Approximate values from a learned model for materials that may not exist

ML-r2SCAN+rVV10 predicts that a dilute Ge dopant in Bi [R3̄m] has an impurity solution energy relative to its pure element of 0.67 eV.
ML-r2SCAN+rVV10 predicts that Ba₂BiSbSe₅ [Cmc2₁] has a predicted energy band gap of 0.58 eV.